A fitted model's guesses for materials that may not exist:

We ran ML-DFT (r2SCAN) on hexagonal BaRu$_2$Co$_9$ (P6/mmm, hexagonal) and found that its magnitude of the spin polarization at the Fermi level is 57 %.